Machine-learning estimates for materials that may not exist (not calculations)

[ML-r²SCAN] CdSc2O4 (#227), (311)-oriented surface, from the bulk band edges: ionization energy = 5.65 eV
[ML-r²SCAN] Sc2TiAs2 (#127): plasma frequency = 1.58 eV
[ML-r2SCANh] CoAsO4 (#152) (remark: without LO-TO splitting): top optical phonon = 946 cm-1
[ML-r2SCAN+rVV10] B2O3-HfO2-SrO-Y2O3 glass (25.4 mol% HfO2, 25.4 mol% SrO and 9.7 mol% Y2O3, balance B2O3) (remark: a learned potential made the glass): formation energy = -3.14 eV/atom
[ML-r²SCAN] Li24Te3Se6SO2 (#142): energy of formation = -1.42 eV/atom
[ML-r2SCAN+rVV10 with HSE06 band edges] Bi2O2Te(103) on top of trigonal SiO2(01-11): valence offset (film less substrate) = 3.88 eV
[ML-r2SCAN+rVV10] Ru(10-10) contact to monolayer GaTe: unrelaxed work of separation = 1.61 J/m²
[ML-HSE] SrCuSeF (#129), Se_F (remark: further charges may be stable): transition level above valence band (0/-1) = 0.19 eV
[ML-r²SCAN] W (wolfram), dilute La impurity: heat of solution from its element = 4.82 eV
[ML-r2SCAN+rVV10 with HSE06 band edges] ZnSe(110) on top of AlSb(110): valence offset (film less substrate) = -1.19 eV
[ML-r2SCAN+rVV10] ZnSe(110)/Ba2TiSi2O8(100) interface (remark: this method failed a lab check): work of separation = 0.79 J/m²
[ML-r2SCAN with hybrid band edges] GaN with a Zr0.8Si0.2O1.45N0.36 overlayer (remark: a learned potential made the glass; this method failed a lab check): electron barrier = 1.24 eV